# Estimates from a network trained on simulations for possibly hypothetical materials (not calculations)

| Formula | Symmetry | System | Theory | Remark | Result |
|---|---|---|---|---|---|
| triclinic Sr5GdYAl(BO3)6 | P1 | point defect V_O^0, oxygen chemical potential at its upper limit | ML-r2SCAN | - | formation enthalpy 5.91 eV |
| hexagonal Na6MnTe4 | P63mc | at a temperature of 300 K | ML-r²SCAN+rVV10 | - | κ_lat without phonon-isotope scattering 0.65 W/mK |
| triclinic Be2Si2SbAs3 | P1 | point defect F_i | an ML model of the study of a defect (r²SCAN, against HSE06's band edges) | further charges may be stable | defect formation energy at mid-gap under the most favorable growth conditions 2.62 eV |
| cubic Pt | Fm-3m | single silver impurity atom | ML-r2SCAN | - | heat of solution ΔH_sol from the pure element 0.06 eV |
| Ga29Ge24As18Te29 glass | - | - | ML-r2SCAN | a learned potential made the glass | static k value 19.3 |
| tetragonal Ca6La2YIn6Au | P4mm | - | ML-r2SCAN | - | bulk modulus B0 40.7 GPa |
| monoclinic GeS2 | P21/c | point defect Cl_S | ML-r²SCAN+rVV10 with HSE06 band edges | further charges may be stable | ε(+1/0) − Ev 2.02 eV |
| amorphous La0.7Ga0.3O1.5 on SiGe | - | - | ML-r²SCAN with hybrid band edges | a learned potential made the glass; this method failed a lab check | electron barrier from the semiconductor into the insulator 1.99 eV |